{"formula": "Y₀.₄₁Si₀.₃₉Al₀.₂O₁.₆₉₅ glass", "xc": "ML-HSE06", "remark": "a learned potential made the glass", "predicted electronic band gap taking tail states into account [eV]": 5.63}